Estimated by a model fitted to DFT

## m-HfO₂, interstitial nickel neighboring interstitial oxygen (Niᵢ–Oᵢ)
ML-HSE06 results
binding energy (positive if they attract) (between neutral defects): 2.23 eV